amorphous Ga66Y24Al10 oxide was studied in ML-DFT (r2SCAN) (remark: a learned potential made the glass), where its per-atom formation energy equals -2.68 eV atom⁻¹. non-crystalline Ge75Se11Si14 was studied in ML-r²SCAN+D3 (remark: a learned potential made the glass), where its per-atom formation energy equals -0.10 eV atom⁻¹. Within ML-r²SCAN+D3, non-crystalline Sb13Se65Si22 (remark: a learned potential made the glass) is found to have a per-atom formation energy of -0.33 eV atom⁻¹. Within ML-DFT (r2SCAN), non-crystalline Si0.58Al0.24La0.18O1.79 (remark: a learned potential made the glass) is found to have a per-atom formation energy of -3.12 eV atom⁻¹. Within ML-DFT (r2SCAN), non-crystalline Mg0.61Si0.39OxNy (N/(N+O) = 0.07) (remark: a learned potential made the glass) is found to have a per-atom formation energy of -2.78 eV atom⁻¹. Within ML-r²SCAN+D3, amorphous Ge24As18Si18S40 (remark: a learned potential made the glass) is found to have a per-atom formation energy of -0.24 eV atom⁻¹. non-crystalline Mg0.47Si0.36La0.17O1.445 was studied in ML-DFT (r2SCAN) (remark: a learned potential made the glass), where its per-atom formation energy equals -3.10 eV atom⁻¹. non-crystalline Si0.41Mg0.4Sc0.19OxNy (N/(N+O) = 0.2) was studied in ML-DFT (r2SCAN) (remark: a learned potential made the glass), where its per-atom formation energy equals -2.67 eV atom⁻¹. Within ML-r²SCAN+D3, non-crystalline Ga11S47Si12Te30 (remark: a learned potential made the glass) is found to have a per-atom formation energy of -0.36 eV atom⁻¹. amorphous Sb66Sc22Al12 oxynitride with 17% N was studied in ML-DFT (r2SCAN) (remark: a learned potential made the glass), where its per-atom formation energy equals -1.94 eV atom⁻¹. non-crystalline Ge29S18Te53 was studied in ML-r²SCAN+D3 (remark: a learned potential made the glass), where its per-atom formation energy equals -0.02 eV atom⁻¹. Within ML-DFT (r2SCAN), amorphous Y39Si33Al28 oxide (remark: a learned potential made the glass) is found to have a per-atom formation energy of -3.34 eV atom⁻¹. Within ML-r²SCAN+D3, amorphous Ge27Sb29Si5Te28S11 (remark: a learned potential made the glass) is found to have a per-atom formation energy of 0.01 eV atom⁻¹. Within ML-r²SCAN+D3, amorphous As29Ge7Si13Te51 (remark: a learned potential made the glass) is found to have a per-atom formation energy of 0.07 eV atom⁻¹. amorphous Si73Sc16La11 oxide was studied in ML-DFT (r2SCAN) (remark: a learned potential made the glass), where its per-atom formation energy equals -3.12 eV atom⁻¹. Within ML-r²SCAN+D3, non-crystalline As29Ge24Sb18Se29 (remark: a learned potential made the glass) is found to have a per-atom formation energy of -0.02 eV atom⁻¹. Within ML-r²SCAN+D3, non-crystalline Ga12S63Sb13Ta12 (remark: a learned potential made the glass) is found to have a per-atom formation energy of -0.59 eV atom⁻¹. amorphous Ge19Te44Se37 was studied in ML-r²SCAN+D3 (remark: a learned potential made the glass), where its per-atom formation energy equals -0.03 eV atom⁻¹. amorphous Si61La35Sr4 oxynitride with 34% N was studied in ML-DFT (r2SCAN) (remark: a learned potential made the glass), where its per-atom formation energy equals -2.57 eV atom⁻¹. Within ML-r²SCAN+D3, non-crystalline Ge16Sb13Te71 (remark: a learned potential made the glass) is found to have a per-atom formation energy of 0.05 eV atom⁻¹. non-crystalline Ge50S17Te33 was studied in ML-r²SCAN+D3 (remark: a learned potential made the glass), where its per-atom formation energy equals -0.01 eV atom⁻¹. non-crystalline Si0.74Sr0.26O1.74 was studied in ML-DFT (r2SCAN) (remark: a learned potential made the glass), where its per-atom formation energy equals -3.03 eV atom⁻¹. non-crystalline S8Se69Si23 was studied in ML-r²SCAN+D3 (remark: a learned potential made the glass), where its per-atom formation energy equals -0.27 eV atom⁻¹. non-crystalline Mg0.65Si0.22Sr0.13OxNy (N/(N+O) = 0.1) was studied in ML-DFT (r2SCAN) (remark: a learned potential made the glass), where its per-atom formation energy equals -2.73 eV atom⁻¹. amorphous Sb34As13Se53 was studied in ML-r²SCAN+D3 (remark: a learned potential made the glass), where its per-atom formation energy equals -0.12 eV atom⁻¹. Within ML-DFT (r2SCAN), non-crystalline Sc0.5Si0.37Ta0.13O1.815 (remark: a learned potential made the glass) is found to have a per-atom formation energy of -3.26 eV atom⁻¹. Within ML-DFT (r2SCAN), amorphous Al77Sr23 oxide (remark: a learned potential made the glass) is found to have a per-atom formation energy of -3.18 eV atom⁻¹. Within ML-r²SCAN+D3, non-crystalline As5Se32Si8Te55 (remark: a learned potential made the glass) is found to have a per-atom formation energy of 0.00 eV atom⁻¹. Within ML-r²SCAN+D3, non-crystalline As42Ge10S48 (remark: a learned potential made the glass) is found to have a per-atom formation energy of -0.08 eV atom⁻¹. Within ML-r²SCAN+D3, non-crystalline As57Ga30Ge13 (remark: a learned potential made the glass) is found to have a per-atom formation energy of -0.35 eV atom⁻¹. non-crystalline As46Se54 was studied in ML-r²SCAN+D3 (remark: a learned potential made the glass), where its per-atom formation energy equals -0.01 eV atom⁻¹. non-crystalline Si0.81Al0.19OxNy (N/(N+O) = 0.07) was studied in ML-DFT (r2SCAN) (remark: a learned potential made the glass), where its per-atom formation energy equals -2.77 eV atom⁻¹.